Calculated results with some random noise added

Calculations on the 1NN complex of Mg at a site normally held by C with a single Ge atom replacing C in diamond with approximate HSE06 yield a location of ε(0/-1) above the valence band edge of 4.58 eV.

Calculations on C on P's site next to Mg on In's site in zinc-blende InP [F-43m] with approximate HSE06 yield a neutral binding energy of 0.31 eV.

Calculations on interstitial Ti diffusion in InGaAs2 [P-4m2] (ordered zinc-blende, charge +2, unpaired electrons: 2) with approximate r2SCAN yield a kinetic barrier to long-range diffusion (within the (0 0 1) plane) of 0.77 eV.

Calculations on interstitial Sb atoms carrying total charge +1 in ZnSe [F-43m] (zinc-blende) with approximate r2SCAN yield an energy barrier for diffusion (excluding formation) (in all three dimensions) of 0.95 eV.

Calculations on a vacancy of Ca next to interstitial F in fluorite CaF2 with approximate HSE06 yield an energy lowering upon pairing, v_Ca(-1) + F_i(0) → v_Ca–F_i(-1) of 1 eV.

Calculations on Mg on Zr's site next to Sc on Zr's site in baddeleyite (ZrO2) with approximate HSE06 (remark: the host may rearrange around Mg_Zr–Sc_Zr(0); the host may rearrange around Mg_Zr(+1)) yield a binding energy of the pair in charge state 0 of 0.98 eV.

With approximate HSE06, we obtain for Sc_Sn + V_Sn complex carrying total charge -5 in SnO2 [P42/mnm] (rutile) (remark: r2SCAN's barrier changed by -0.33 eV from the smaller supercell to the larger, so it may not be converged in the cell's size; The guest and the vacancy have formal charges of one sign, so they may repel, and be kept together only by the definition) a rate-limiting migration barrier (in all three dimensions) of 2.29 eV.

With approximate HSE06, we obtain for the V_O defect immediately neighbouring a vacant O site in litharge-type SnO a binding energy with the Fermi level at the conduction band's bottom of 0.56 eV.

Calculations on a F interstitial beside substitutional Zn on the In sublattice in c-In2O3 with approximate HSE06 (remark: Zn_In–F_i(+1) can rearrange into a lower defect; Zn_In–F_i can rearrange into a lower defect; the host may rearrange around Zn_In(+1); F_i can rearrange into a lower defect) yield a binding energy (positive if they attract) (Zn_In(+1) + F_i(0) → Zn_In–F_i(+1)) of -0.02 eV.

Calculations on a Ga_Si substitution next to interstitial H in 4H-SiC [P63mc] with approximate HSE06 yield a transition level above valence band (0/-2) of 2.79 eV.

With approximate HSE06, we obtain for N on Ge's site next to a vacancy of Ge in germanium a -1/-2 level, VBM-referenced of 0.16 eV.

Calculations on Be on Ga's site next to a vacancy of Ga in wurtzite GaN [P63mc] with approximate HSE06 (remark: Be_Ga–v_Ga(0) can rearrange into a lower defect; Be_Ga–v_Ga can rearrange into a lower defect) yield a E_B (neutral) of 0.96 eV.

With approximate HSE06, we obtain for one C atom in place of a host O atom in the first coordination shell of substitutional Cl on the O site in α-Al2O3 (remark: C_O–Cl_O(+7) has rearranged away from the named sites; C_O–Cl_O(+7) may not be converged; the host may rearrange around C_O–Cl_O(+7); C_O(+6) may not be converged) a binding energy when E_F lies at the valence band's top of -1.85 eV.

Calculations on Hf on Si's site next to a vacancy of O in α-quartz SiO2 with approximate HSE06 (remark: at or just beyond a band edge in HSE06) yield a (-1/-2) level measured from the valence band maximum of 8.45 eV.

With approximate r2SCAN, we obtain for Si-site Se with an adjacent Si vacancy with charge +1 in Si (diamond-cubic, unpaired electrons: 1) (remark: The lowest form's or the saddle's largest moves, in the smaller cell and then in HSE06, add up to over 0.8 Å, so HSE06's value is less sure) a migration barrier (in all three dimensions) of 2.3 eV.

Calculations on Hf on the Ge site next to an Y atom occupying a Ge site in α-quartz GeO2 [P3121] with approximate HSE06 (remark: the host may rearrange around Hf_Ge–Y_Ge(+1); a lower state of Hf_Ge–Y_Ge(+1) may be missing; Y_Ge can rearrange into a lower defect; the host may rearrange around Y_Ge(+1)) yield a binding energy associated with Hf_Ge(0) + Y_Ge(+1) → Hf_Ge–Y_Ge(+1) of 0 eV.

Calculations on a Ga_Sb substitution beside Ga substituting for Sb in GaSb-I with approximate HSE06 (remark: at or just beyond a band edge in HSE06) yield a depth of the -3/-4 level below the CBM of 0.16 eV.

Calculations on the 1NN complex of Cl at a site normally held by S with Cl at a site normally held by S in zinc-blende ZnS with approximate HSE06 (remark: the host may rearrange around Cl_S–Cl_S(0)) yield a ε(+2/0) − E_V of 2.72 eV.

With approximate HSE06, we obtain for the V_Zn-H_i complex in crystalline InGaZnO4, with Ga and Zn ordered in rows a charge-conserving binding energy for v_Zn(-2) + H_i(+1) → v_Zn–H_i(-1) of 2.76 eV.

Calculations on a complex of Al substituting for Ga and a C atom occupying an O site in beta-Ga2O3 [C2/m] with approximate HSE06 (remark: Al_Ga–C_O(+2) has rearranged away from the named sites; the host may rearrange around Al_Ga–C_O(+2)) yield a thermodynamic charge transition level (+2/0) from the valence band of 2.57 eV.

With approximate HSE06, we obtain for the nearest-neighbour configuration of As on the Ga sublattice and a single Cu atom replacing Ga in zinc-blende GaAs [F-43m] a binding energy of the complex formed via As_Ga(+1) + Cu_Ga(-2) → As_Ga–Cu_Ga(-1) of 0.89 eV.

With approximate HSE06, we obtain for silicon on the hafnium site paired with a W_Hf substitution in HfZrO4 [Pc] (an ordered alloy) (remark: some electrons of Si_Hf–W_Hf(-3) may be the host's own; some electrons of Si_Hf–W_Hf(-6) may be the host's own; Si_Hf–W_Hf(-6) may not be converged; the host may rearrange around Si_Hf–W_Hf(-6)) a -3/-6 ionization level above the VBM of 5.36 eV.

Calculations on P_int with charge +1 in SiGe [F-43m] (ordered zinc-blende) with approximate r2SCAN yield a migration barrier (in all three dimensions) of 1.1 eV.

With approximate HSE06, we obtain for a complex of a F_O substitution and an extra, interstitial N atom in m-HfO2 (remark: F_O–N_i can rearrange into a lower defect; N_i can rearrange into a lower defect) a fixed-charge binding energy (q = +3) of -0.4 eV.